# Properties predicted by machine learning for known or invented materials (not first-principles results)

Formula & Space group & System & Functional & Remark & Result \\
\hline
melt-quenched amorphous Ti$_{0.56}$Nb$_{0.34}$La$_{0.1}$O$_{2.12}$ & - & - & ML-r2SCAN with HSE06's shift & a learned potential made the glass; this method failed a lab check & predicted optical band gap E$_{g}$ from the Tauc plot 4.12 eV \\
a-Ga$_{0.64}$Ge$_{0.06}$As$_{0.1}$Sb$_{0.2}$ & - & - & an ML model of a learned potential & - & ρ 5.09 g/cc \\
tetragonal Ti$_{5}$Se$_{4}$(100) contact on trirutile MgTa$_{2}$O$_{6}$(101) & - & - & ML-r2SCAN+rVV10 with HSE06 band edges & this method failed a lab check & E$_{c}$ − E$_{F}$ at the interface 0.39 eV \\
Mo2SeS3 & P63/mmc & Mo migration by the vacancy mechanism, charge: 3, path: the easiest & ML-r2SCAN+rVV10 on a learned potential's paths & - & E$_{mig}$ 2.14 eV \\
monoclinic Sr$_{2}$Pd$_{3}$Ga$_{4}$Ge & Cm & - & ML-r2SCAN & - & bulk modulus 76 GPa \\
orthorhombic SmAgUO$_{5}$ & P2$_{1}$2$_{1}$2$_{1}$ & (010) surface & ML-RPBE & - & E$_{ads}$(N) from RPBE 2.49 eV \\
Si$_{0.3125}$Ge$_{0.6875}$–Si$_{0.46875}$Ge$_{0.40625}$Sn$_{0.125}$ heterointerface, pseudomorphic on GaAs(110) & - & - & ML-HSE06 with spin–orbit coupling & this method failed a lab check & conduction band offset of Si$_{0.46875}$Ge$_{0.40625}$Sn$_{0.125}$ with respect to Si$_{0.3125}$Ge$_{0.6875}$ -0.11 eV \\
tetragonal YScSb & I4/mmm & - & ML-r2SCAN & - & plasma energy 2.80 eV \\
La4TiO8 & Pnma & N on O's site & ML-r2SCAN with HSE06 band edges & further charges may be stable & acceptor level (0/-1) above E$_{v}$ 1.84 eV \\
rhombohedral Ca$_{3}$RuO$_{5}$ & R3m & - & ML-r2SCAN & - & m$_{h}$ 4.3 m_e \\
73SiO2–20GeO2–7TiO2 glass (mol%) & - & - & ML-r2SCAN+rVV10 & a learned potential made the glass & formation energy E$_{f}$ -2.74 eV per atom \\
orthorhombic MnRe$_{12}$Mo$_{3}$Os$_{16}$ & Cmcm & - & ML-r2SCAN & - & bulk modulus 366 GPa \\